Estimates for ideal, clean interfaces

Q: What does ML-r²SCAN+rVV10 give for the hexagonal PrBr<sub>3</sub>(11-20)/tetragonal Sr<sub>4</sub>As<sub>2</sub>O(101) interface?
A: The work of separation is 0.5 J/m².

Task: estimate the ML-r²SCAN+rVV10 result for the cubic Ta(100)/tetragonal Bi<sub>2</sub>MgO<sub>6</sub>(100) interface (remark: this method failed a lab check: work of separation).
Answer: work of separation 6.2 J/m²

Task: estimate the ML-r²SCAN+rVV10 result for the tetragonal Zr<sub>3</sub>GeO<sub>8</sub>(101)/cubic Ar(100) interface.
Answer: work of separation 0.2 J/m²

Task: estimate the ML-r²SCAN+rVV10 result for the cubic Ir<sub>3</sub>Ge<sub>7</sub>(100)/cubic Na<sub>3</sub>OCl(100) interface (remark: this method failed a lab check: work of separation).
Answer: work of separation 1.3 J/m²

Task: estimate the ML-r²SCAN+rVV10 result for the hexagonal TaS<sub>2</sub>(0001)/triclinic Nb<sub>2</sub>Se<sub>9</sub>(001) interface (remark: this method failed a lab check: work of separation).
Answer: work of separation 0.2 J/m²

Q: What does ML-r²SCAN+rVV10 give for the cubic PrHg(100)/tetragonal TiAl(110) interface?
A: The work of separation is 2.4 J/m².

Q: What does ML-r²SCAN+rVV10 give for Pm-3m NbIr3(100) on Fm-3m LiCl(100) (remark: this method failed a lab check: work of separation)?
A: The work of separation is 0.8 J/m².

Q: What does ML-r²SCAN+rVV10 give for Pm-3m VIr3(111) on P6/mmm NbAu2(10-10)?
A: The work of separation is 5.3 J/m².